Estimated by a model fitted to DFT

At the ML-r²SCAN+rVV10 level, the orthorhombic YGe3(010)/fluorite-type NiSi2(111) interface shows a work of separation of 2.4 J/m².
At the ML-r²SCAN+rVV10 level, the Heusler Co2MnGe(110)/tetragonal SnO2(100) interface (remark: this method failed a lab check: work of separation) shows a work of separation of 1.9 J/m².
At the ML-r²SCAN+rVV10 level, Fm-3m Cu(100) on Pm-3m PaIr3(100) shows a work of separation of 4.1 J/m².
According to ML-r²SCAN+rVV10, the C40 NbGe2(10-10)/cubic Ge(110) interface (remark: this method failed a lab check: work of separation) has a work of separation of 2.1 J/m².
According to ML-r²SCAN+rVV10, the cubic LaRu2(110)/triclinic HfZrO4(001) [baddeleyite (001)] interface (remark: this method failed a lab check: work of separation) has a work of separation of 2.1 J/m².
According to ML-r²SCAN+rVV10, the rhombohedral CaCN2(01-12)/chalcopyrite CaGeN2(100) interface has a work of separation of 1.4 J/m².
At the ML-r²SCAN+rVV10 level, the rhombohedral BiAlO3(11-20)/cubic KMgF3(110) interface shows a work of separation of 1.8 J/m².
At the ML-r²SCAN+rVV10 level, Fm-3m HfC(100) on Fm-3m Th(111) shows a work of separation of 2.5 J/m².